# Output of a DFT surrogate (not calculations)

cubic TaPtMnGa [F-43m]
functional: ML-r²SCAN
magnetic polarization J: 0.060 T

monoclinic BaCu2Ga2 [C2/c]
functional: ML-r²SCAN
reflectance trough wavelength: 495 nm

CoB2O4 [C2/c]
functional: ML-r²SCAN+U
electron density-of-states effective mass: 22.8 m_0

monoclinic Si3Mn2O7 [Cm]
functional: ML-r²SCAN+U
TMF: 70 K